Properties predicted by machine learning for real and hypothetical materials (not simulated directly)

| formula | space group | case | method | remark | ionisation energy [eV] |
|---|---|---|---|---|---|
| ScIrS3 | C2/m | (100) surface, from the bulk band edges | ML-r2SCAN+rVV10 | - | 5.28 |
| Na3PSe4(101) | P-42_1c | from the bulk band edges | ML-HSE06 | - | 4.69 |
| Zr3N4(110) | I-43d | from the bulk band edges | ML-r2SCAN | - | 3.10 |
| AgAuGaAlTe4(100) | I-4 | from the bulk band edges | ML-HSE06 | - | 5.32 |
| ordered Mg0.4Cd0.6Te(001) | I-4m2 | from the bulk band edges | ML-HSE06 | - | 5.79 |
| NaPuF5(010) | P-1 | from the bulk band edges | ML-HSE06 | - | 8.52 |
| La2Te2O5(TeO3)2(001) | P2_1/c | from the bulk band edges | ML-r2SCAN | - | 5.69 |
| Sr2LaNbO6(111) | C2/m | from the bulk band edges | ML-HSE06 | - | 6.49 |
| SrTiF6(111) | Fm-3m | from the bulk band edges | ML-HSE06 | - | 11.13 |
| SrSc2O4 | Fd-3m | (311) surface, from the bulk band edges | ML-r2SCAN | - | 4.78 |
| Sn3O2F2(010) | Fdd2 | from the bulk band edges | ML-r2SCAN+rVV10 | - | 5.23 |
| Sr4Zr3TiO12(010) | P-1 | from the bulk band edges | ML-r2SCAN | - | 5.76 |
| BaMgRhF6(112) | C2/c | from the bulk band edges | ML-HSE06 | - | 6.22 |
| Sn16PoS31 | R3m | (11-20) surface, from the bulk band edges | ML-r2SCAN+rVV10 | - | 6.44 |
| BaMnAs2O7 | P-1 | (001) surface, from the bulk band edges | ML-r2SCAN+U | - | 5.34 |
| Y2CrSbO7(121) | Imma | from the bulk band edges | ML-r2SCAN+U | - | 5.62 |
| Cu2PdO3(100) | Cccm | from the bulk band edges | ML-r2SCAN+U | - | 5.47 |
| Tm2OS2(10-2) | P2_1/c | from the bulk band edges | ML-r2SCAN | 4f levels left out | 5.94 |
| Cs2K3Sc3Br2O6 | I4/mmm | (103) surface, from the bulk band edges | ML-r2SCAN | - | 3.65 |
| Li2CaAt4(40-1) | C2/m | from the bulk band edges | ML-HSE06 | - | 6.35 |
| MnNbO4(100) | Pnma | from the bulk band edges | ML-r2SCAN+U | - | 7.17 |
| AgIrO2(10-14) | R-3m | from the bulk band edges | ML-HSE06 | - | 5.73 |
| NaNO3(01-18) | R-3c | from the bulk band edges | ML-HSE06 | - | 7.87 |
| KNa3MoO5(20-1) | C2/m | from the bulk band edges | ML-r2SCAN | - | 4.14 |
| Y2GeF8(111) | C2/m | from the bulk band edges | ML-r2SCAN+U | - | 7.06 |
| Pa2O5(100) | P1 | from the bulk band edges | ML-r2SCAN | - | 6.84 |
| PdF4 | I41/a | (211) surface, from the bulk band edges | ML-r2SCAN+U | - | 9.83 |
| BaAs2O4(221) | P4/mmm | from the bulk band edges | ML-HSE06 | - | 6.07 |
| SrScIO6(11-22) | P-31c | from the bulk band edges | ML-r2SCAN | - | 7.21 |
| CsGe2Cl5(102) | I4/mcm | from the bulk band edges | ML-HSE06 | - | 6.77 |
| AlV7O16 | C2/c | (001) surface, from the bulk band edges | ML-HSE06 | - | 6.59 |
| SrPb3O4 | P-62c | (10-12) surface, from the bulk band edges | ML-HSE06 | - | 5.17 |